Estimated by a model fitted to DFT

Q: What does ML-predicted r2SCAN+rVV10 give for Bi(0001) on IrO$_2$(100) (remark: this method has passed no lab check, and failed one on pairs that react)?
A: The interfacial cleavage energy is 1.3 J m-2.

Task: estimate the ML-predicted r2SCAN+rVV10 result for Ba$_3$In$_2$O$_6$(001) (I4/mmm) with an Ag(100) (Fm$\bar{3}$m) overlayer (remark: this method failed a lab check: work of separation).
Answer: work of separation (WoS) 0.8 J m-2

Task: estimate the ML-predicted r2SCAN+rVV10 result for Cmcm YGe3(021) on Pmmn Ag3Sn(100).
Answer: work of separation (WoS) 1.47 J m-2

Task: estimate the ML-predicted r2SCAN+rVV10 result for Nb$_2$AlC(0001) (P6$_3$/mmc) with an Ir$_4$Si$_5$(001) (P2$_1$/m) overlayer.
Answer: work of separation (WoS) 4.48 J m-2

Task: estimate the ML-predicted r2SCAN+rVV10 result for P63/mmc C(0001) on F-43m TiPtSn(110) (remark: this method failed a lab check: work of separation).
Answer: work of separation (WoS) 0.49 J m-2

Task: estimate the ML-predicted r2SCAN+rVV10 result for Nb(100) (Im$\bar{3}$m) with a Sr(10$\bar{1}$0) (P6$_3$/mmc) overlayer.
Answer: work of separation (WoS) 1.57 J m-2

Q: What does ML-predicted r2SCAN+rVV10 give for YAg(110) (Pm$\bar{3}$m) with a TiGa$_3$(101) (I4/mmm) overlayer?
A: The work of separation (WoS) is 2.6 J m-2.

Task: estimate the ML-predicted r2SCAN+rVV10 result for Sc$_2$S$_3$(001) (Fddd) with a HfGe$_2$(010) (Cmcm) overlayer (remark: this method failed a lab check: work of separation).
Answer: work of separation (WoS) 1.21 J m-2

Q: What does ML-predicted r2SCAN+rVV10 give for ScGe$_2$(021) (Cmcm) with a PtGe$_2$(110) (Pnnm) overlayer?
A: The work of separation (WoS) is 1.77 J m-2.

Q: What does ML-predicted r2SCAN+rVV10 give for Co$_2$Si(001) (Pnma) with a Ta(110) (Im$\bar{3}$m) overlayer?
A: The work of separation (WoS) is 4.73 J m-2.

Task: estimate the ML-predicted r2SCAN+rVV10 result for AuZn(110) (Pm$\bar{3}$m) with a CoSi(100) (P2$_1$3) overlayer.
Answer: work of separation (WoS) 2.41 J m-2

Task: estimate the ML-predicted r2SCAN+rVV10 result for HfW$_2$(111) (Fd$\bar{3}$m) with a VIr$_3$(111) (Pm$\bar{3}$m) overlayer.
Answer: work of separation (WoS) 5.97 J m-2

Q: What does ML-predicted r2SCAN+rVV10 give for NbPd$_3$(001) (I4/mmm) with a CuAl$_2$(101) (I4/mcm) overlayer?
A: The work of separation (WoS) is 3.66 J m-2.

Q: What does ML-predicted r2SCAN+rVV10 give for Ba$_4$Sb$_2$O(001) (I4/mmm) with a CaF$_2$(110) (Fm$\bar{3}$m) overlayer?
A: The work of separation (WoS) is 0.42 J m-2.

Task: estimate the ML-predicted r2SCAN+rVV10 result for Ni(111) on LaGaO$_3$(010) (remark: this method failed a lab check: a work of adhesion's change between two substrates).
Answer: interfacial cleavage energy 2.22 J m-2

Q: What does ML-predicted r2SCAN+rVV10 give for Ta(110) on CaCO$_3$(10$\bar{1}$4) (remark: this method failed a lab check: a work of adhesion's change between two substrates)?
A: The interfacial cleavage energy is 1 J m-2.

Task: estimate the ML-predicted r2SCAN+rVV10 result for UO$_3$(100) (Pm$\bar{3}$m) with a BiSe$_2$(100) (C2/m) overlayer.
Answer: work of separation (WoS) 0.61 J m-2

Task: estimate the ML-predicted r2SCAN+rVV10 result for R3m KNO3(11-20) on I4/mmm Ba2SnO4(001).
Answer: work of separation (WoS) 0.38 J m-2

Task: estimate the ML-predicted r2SCAN+rVV10 result for GdNbO$_4$(110) (C2/c) with a MnIr(112) (P4/mmm) overlayer (remark: this method failed a lab check: work of separation).
Answer: work of separation (WoS) 1.41 J m-2

Task: estimate the ML-predicted r2SCAN+rVV10 result for Sb(0001) on BaF$_2$(111) (remark: this method failed a lab check: a work of adhesion's change between two substrates).
Answer: interfacial cleavage energy 0.23 J m-2

Task: estimate the ML-predicted r2SCAN+rVV10 result for Cu$_3$VSe$_4$(110) (P$\bar{4}$3m) with a NaI(110) (Fm$\bar{3}$m) overlayer.
Answer: work of separation (WoS) 0.59 J m-2

Task: estimate the ML-predicted r2SCAN+rVV10 result for W(110) (Im$\bar{3}$m) with a V$_3$B$_4$(001) (Immm) overlayer.
Answer: work of separation (WoS) 5.2 J m-2

Task: estimate the ML-predicted r2SCAN+rVV10 result for Pm-3m FeNi3(111) on Fm-3m Rh2P(111).
Answer: work of separation (WoS) 3.02 J m-2

Q: What does ML-predicted r2SCAN+rVV10 give for Cu$_3$Sn(001) (Pmmn) with an Ir(100) (Fm$\bar{3}$m) overlayer?
A: The work of separation (WoS) is 4.02 J m-2.